# Approximate values from a learned model

Crystal, Functional, Remark, Formation energy [eV/atom]
amorphous nickel-boron (50 at.% Ni and 50 at.% B), ML-DFT-r2SCAN, a learned potential made the glass, -0.09